trigonal Pd4CdSi3 (space group P-3, No. 147); ML-r2SCAN; energy of formation: -0.46 eV/atom
rhombohedral La2SnTe (space group R-3m, No. 166); ML-r2SCAN+rVV10; energy of formation: -1.42 eV/atom